compound, space group, case, method, κ_lat without phonon-isotope scattering [W m⁻¹ K⁻¹]
Cs₃Fe₂F₇ (cesium iron fluoride), C2, temp. 300 K, ML-r2SCAN+U, 1.2